cubic indium palladium telluride (InPd5Te8) [No. 216] / ML-DFT-r2SCAN / predicted band gap: 0.00 eV
orthorhombic Y-Ca-Sn compound YCa2Sn [No. 63] / ML-DFT-r2SCAN / predicted band gap: 0.00 eV
tetragonal Ca-Mg-Ag-Ga compound Ca2MgAg4Ga3 [No. 115] / ML-DFT-r2SCAN / predicted band gap: 0.00 eV
orthorhombic lead aluminum sulfide (PbAl2S4) [No. 66] / ML-DFT-r2SCAN / predicted band gap: 3.08 eV